{"compound": "Cr4SiO8", "space_group": "F-43m", "method": "ML-r2SCAN", "shear modulus of elasticity [GPa]": 100}
{"compound": "Sc2PtCu2", "space_group": "Immm", "system": "(001) surface", "method": "ML-r2SCAN", "vacuum work function [eV]": 2.78}
{"compound": "triclinic C17H15N3Se2", "space_group": "#2", "method": "ML-r2SCAN+rVV10", "mh* [m_0]": 6.8}
{"compound": "largely disordered PtTl on top of a-ZrO2", "method": "ML-r2SCAN", "remark": "a learned potential made the glass; this method failed a lab check", "eWF [eV]": 4.31}
{"compound": "cubic strontium tin nitride (Sr3SnN)", "space_group": "#221", "method": "ML-HSE06", "estimated VBM–CBM gap [eV]": 0.00}
{"compound": "F-43m ZnSe(100) on I-42d AgGaTe2(110)", "method": "ML-r2SCAN+rVV10", "remark": "this method failed a lab check", "ideal work of separation [J m-2]": 0.62}
{"compound": "ullmannite-type IrBiSe", "method": "ML-r2SCAN", "remark": "without LO-TO splitting", "highest phonon wavenumber at q = 0 (without LO–TO splitting) [cm-1]": 212}
{"compound": "orthorhombic YBO3 (yttrium borate)", "space_group": "#62", "method": "ML-HSE06", "estimated VBM–CBM gap [eV]": 6.77}
{"compound": "CsRbPtTe2", "space_group": "Imm2", "method": "ML-HSE06", "estimated VBM–CBM gap [eV]": 1.64}
{"compound": "amorphous N57Na28Ni15 oxide", "method": "ML-r2SCAN+rVV10", "remark": "a learned potential made the glass", "tensile modulus [GPa]": 36.5}
{"compound": "amorphous Hf63La15Ti11Ta11 oxide", "method": "ML-r2SCAN", "remark": "a learned potential made the glass", "static dielectric constant": 20.8}
{"compound": "rhombohedral Th2SrB2O8", "space_group": "#166", "method": "ML-r2SCAN, quasi-harmonic to first order", "mean linear thermal expansion coefficient at room temperature from r2SCAN [10⁻⁶/K]": 10.6}
{"compound": "orthorhombic nickel gallium germanide (Ni3Ga2Ge)", "space_group": "#71", "system": "Ga–Ge exchange defect, charge: 0", "method": "ML-r2SCAN", "swap energy ΔE_swap for two nearby atoms [eV]": 0.06}
{"compound": "orthorhombic Ca3SiO4F2", "space_group": "#62", "method": "ML-r2SCAN", "clamped-ion dielectric permittivity ε(∞)": 2.66}
{"compound": "P2_1/c HfO2(10-1)/Fm-3m SnF3(110) interface, fit 2", "method": "ML-r2SCAN+rVV10 with HSE06 band edges", "valence band discontinuity ΔEv (positive if higher in HfO2) [eV]": -0.52}
{"compound": "orthorhombic intermetallic NbCoRu2(001)", "space_group": "#38", "method": "ML-r2SCAN", "surface energy γ [J m-2]": 2.46}